Estimates for ideal, clean interfaces

Crystal, Method, Separation work [J/m^2]
orthorhombic YCuS₂(100)/orthorhombic CuSbS₂(001), ML-r2SCAN+rVV10, 0.82
tetragonal ZnSnAs₂(110)/cubic K₂SnCl₆(110), ML-r2SCAN+rVV10, 0.25